ML estimates for materials that may not exist (not calculations).

Calculations on Mg3TeSe2 [Cmcm] with ML-r2SCAN+rVV10 yield a predicted least direct gap with spin-orbit coupling of 2.35 eV. Calculations on UO8V2 [C2/m] with ML-r2SCAN+rVV10 yield a predicted least direct gap with spin-orbit coupling of 1.84 eV. With ML-DFT (r2SCAN), we obtain for Tl2H2Cl5 [P-1] a predicted least direct gap with spin-orbit coupling of 2.37 eV. With ML-DFT (r2SCAN), we obtain for K2BiTiO7P [P21/m] a predicted least direct gap with spin-orbit coupling of 3.48 eV. With ML-hybrid DFT (HSE06), we obtain for PbLiFrO3 [P21/m] a predicted least direct gap with spin-orbit coupling of 2.60 eV. With ML-r2SCAN+rVV10, we obtain for CsB2CuS4 [Cmc21] a predicted least direct gap with spin-orbit coupling of 2.35 eV. Calculations on MoMgCa2O6 [P21/c] with ML-GW (G0W0 from r2SCAN) yield a predicted least direct gap with spin-orbit coupling of 4.39 eV. With ML-r2SCAN+rVV10, we obtain for Bi9AlCa11 [Iba2] a predicted least direct gap with spin-orbit coupling of 0.63 eV. With ML-hybrid DFT (HSE06), we obtain for Ag2Al2TeO3 [Fm-3m] a predicted least direct gap with spin-orbit coupling of 1.26 eV. Calculations on Cs4BaNa4Sr7Bi8 [C2/m] with ML-r2SCAN+rVV10 yield a predicted least direct gap with spin-orbit coupling of 0.59 eV. Calculations on C4H12N6NiS2 [P-1] with ML-hybrid DFT (HSE06) yield a predicted least direct gap with spin-orbit coupling of 3.35 eV. Calculations on ordered Rb0.5K0.5NaSe [P4mm] with ML-hybrid DFT (HSE06) yield a predicted least direct gap with spin-orbit coupling of 2.83 eV. Calculations on YPO4 [P3121] with ML-DFT (r2SCAN) yield a predicted least direct gap with spin-orbit coupling of 6.36 eV. Calculations on Rb20Sn5Ge6Pb9 [I-4] with ML-r2SCAN+rVV10 yield a predicted least direct gap with spin-orbit coupling of 0.91 eV. With ML-hybrid DFT (HSE06), we obtain for TaTeN [P21/c] a predicted least direct gap with spin-orbit coupling of 0.50 eV. Calculations on K2AuTaS4 [Fddd] with ML-r2SCAN+rVV10 yield a predicted least direct gap with spin-orbit coupling of 2.33 eV.